Within ML-r2SCAN, BrPtAlIn2 [P4/nmm] is found to have a R(450 nm) of 45.6 %.
Ba2Au6InN [C2/m] was studied in ML-r2SCAN, where its R(450 nm) equals 47.6 %.
Ac2Ca [R-3m] was studied in ML-r2SCAN, where its R(450 nm) equals 64.6 %.
AlRu2GaP [I4mm] was studied in ML-r2SCAN, where its R(450 nm) equals 43.6 %.
NaSrNiAg2Au [Cmcm] was studied in ML-r2SCAN, where its R(450 nm) equals 57.0 %.
Tm4In2Sn6P3Au3 [R-3m] was studied in ML-r2SCAN, where its R(450 nm) equals 56.0 %.
Within ML-r2SCAN, ZrMg4Sn5 [P4/mmm] is found to have a R(450 nm) of 65.1 %.
Mg7Cd12Ag2Pt [C2/m] was studied in ML-r2SCAN, where its R(450 nm) equals 79.2 %.
Pt2Cu3In4 [C2/m] was studied in ML-r2SCAN, where its R(450 nm) equals 57.6 %.
PdPtY6 [P4/mmm] was studied in ML-r2SCAN, where its R(450 nm) equals 45.8 %.
Within ML-r2SCAN, SrAu9Zn2 [I4_1/amd] is found to have a R(450 nm) of 52.8 %.
Within ML-r2SCAN, Y5Ni2Au [I4/mcm] is found to have a R(450 nm) of 52.1 %.
Rh6Ga5Ge [Cmmm] was studied in ML-r2SCAN, where its R(450 nm) equals 47.3 %.
Sc2Rh3AuGa4 [P-4m2] was studied in ML-r2SCAN, where its R(450 nm) equals 50.7 %.
Within ML-r²SCAN+rVV10, Y2MnS [Pmmn] is found to have a R(450 nm) of 37.3 %.
Within ML-r2SCAN, ScPdGa4 [Cmcm] is found to have a R(450 nm) of 63.0 %.
Within ML-r2SCAN, PdInMgZn [P4mm] is found to have a R(450 nm) of 71.9 %.
Ir2SnSb [Pmc21] was studied in ML-r2SCAN, where its R(450 nm) equals 45.3 %.
NbAg2Zn [Pnma] was studied in ML-r2SCAN, where its R(450 nm) equals 52.7 %.
ScTaZn6 [P4/mmm] was studied in ML-r2SCAN, where its R(450 nm) equals 42.0 %.
Ho4MnGaAu3 [I4/mmm] was studied in ML-r2SCAN, where its R(450 nm) equals 44.5 %.
Within ML-r2SCAN, Hf3Mn2Ga4 [C2/m] is found to have a R(450 nm) of 46.9 %.
MgRhCuIn [F-43m] was studied in ML-r2SCAN, where its R(450 nm) equals 42.3 %.
LaAg2 [P6/mmm] was studied in ML-r2SCAN, where its R(450 nm) equals 46.7 %.
Within ML-r2SCAN, MgMn4S8 [R-3m] is found to have a R(450 nm) of 32.6 %.
Within ML-r2SCAN, ZrPtAl [Imma] is found to have a R(450 nm) of 47.2 %.
Within ML-r2SCAN, BiCd3 [P6_3/mmc] is found to have a R(450 nm) of 71.0 %.
Within ML-r2SCAN, Sc2Ir5ZnB2 [P4/mbm] is found to have a R(450 nm) of 48.6 %.
Y6B2Sn [Immm] was studied in ML-r2SCAN, where its R(450 nm) equals 45.1 %.
Nb6GeSb2 [P-62m] was studied in ML-r2SCAN, where its R(450 nm) equals 49.7 %.
Ba3Nb2Br [Cmcm] was studied in ML-r²SCAN+rVV10, where its R(450 nm) equals 41.7 %.
Ti4Ta5In2 [C2/m] was studied in ML-r2SCAN, where its R(450 nm) equals 50.0 %.